Estimated by a model fitted to DFT

ordered zinc-blende GaInAs2, migration of the tin interstitial, neutral charge state | estimated DFT-HSE06 | migration barrier: 0.7 eV